Estimated by a model fitted to DFT

zinc-blende InP, first-neighbour pair formed by an interstitial Be atom and the Ga-on-P substitution; surrogate HSE06; complex binding energy with E_F at mid-gap 1.37 eV